Approximate values: calculated results with some random noise added.

Our approximate r²SCAN+rVV10 with HSE06 band edges estimate of the conduction band offset Ec(MoTeS) − Ec(CdI2) for a MoTeS/CdI2 heterobilayer is about -1.13 eV.
For a system consisting of a SnSe2/HfSeS heterobilayer, the approximate r²SCAN+rVV10 with HSE06 band edges conduction band offset Ec(SnSe2) − Ec(HfSeS) is -0.47 eV.
Going by approximate r²SCAN+rVV10 with HSE06 band edges, the conduction band offset Ec(PbO) − Ec(MoSeS) for a PbO/MoSeS heterobilayer should be about 2.9 eV.
For a LaOCl/MoS2 heterobilayer, the conduction band offset Ec(LaOCl) − Ec(MoS2) expected from approximate r²SCAN+rVV10 with HSE06 band edges is 2.3 eV.
Our approximate r²SCAN+rVV10 with HSE06 band edges estimate of the conduction band offset Ec(ZrNBr) − Ec(BiClTe) for a ZrNBr/BiClTe heterobilayer is about 0.24 eV.
The short answer is that the approximate r²SCAN+rVV10 with HSE06 band edges conduction band offset Ec(Mo0.25W0.75S2) − Ec(MoTe2) for Mo0.25W0.75S2 on MoTe2 is about -0.6 eV.
The conduction band offset Ec(PtTe2) − Ec(MoSe2) obtained with approximate r²SCAN+rVV10 with HSE06 band edges for a PtTe2/MoSe2 heterobilayer is -0.15 eV.
Next is a BiClTe/SnS2 heterobilayer, where approximate r²SCAN+rVV10 with HSE06 band edges puts the conduction band offset Ec(BiClTe) − Ec(SnS2) at 0.67 eV.
With exchange and correlation described by approximate r²SCAN+rVV10 with HSE06 band edges, the conduction band offset Ec(Mo0.75W0.25Te2) − Ec(MgAl2Se4) for a Mo0.75W0.25Te2/MgAl2Se4 heterobilayer is about -0.47 eV.
What does approximate r²SCAN+rVV10 with HSE06 band edges give for the conduction band offset Ec(Mo0.25W0.75Te2) − Ec(GaSe) of a Mo0.25W0.75Te2/GaSe heterobilayer? -0.39 eV.
